According to ML-HSE06 + spin-orbit coupling, the Hg<sub>0.5</sub>Cd<sub>0.5</sub>Se<sub>0.6875</sub>Te<sub>0.3125</sub>–AlAs heterointerface, pseudomorphic on InAs<sub>0.9375</sub>Sb<sub>0.0625</sub>(110) (remark: this method failed a lab check) has an E<sub>v</sub>(Hg<sub>0.5</sub>Cd<sub>0.5</sub>Se<sub>0.6875</sub>Te<sub>0.3125</sub>) - E<sub>v</sub>(AlAs) of 0.09 eV.